Surrogate-model predictions

Within ML-HSE06, the Mg_{In}-Y_{Ga} associate in GaInO4Zn [P2/m] (ordered arrangement of the alloy atoms) (remark: shallow levels aren't counted) is found to have a (+1/0) level relative to the valence band maximum of 0.21 eV.